Values estimated by a neural network for possibly hypothetical materials:

When As on In's site in InGaAs2 (I-42d) is calculated with ML-r2SCAN+rVV10 with HSE06 band edges (remark: further charges may be stable), the charge-state transition level (+1/0) referenced to the VBM is 0.6 eV.

We ran ML-hybrid DFT (HSE06) on a Nd-for-Sn substitution in hexagonal Cu1 La3 Se7 Sn1 (#173) (remark: further charges may be stable; 4f levels left out) and found that its charge-state transition level (+1/0) referenced to the VBM is 0.2 eV.

When an O-site vacancy in hexagonal Ca12 Ge1 O16 Ti3 (#173) is calculated with ML-DD-RSH-CAM (remark: further charges may be stable), the charge-state transition level (+1/0) referenced to the VBM is 1.4 eV.

When the As self-interstitial in monoclinic As2 Hf2 O9 (#12) is calculated with ML-hybrid DFT (HSE06) (remark: further charges may be stable), the charge-state transition level (+1/0) referenced to the VBM is 4.3 eV.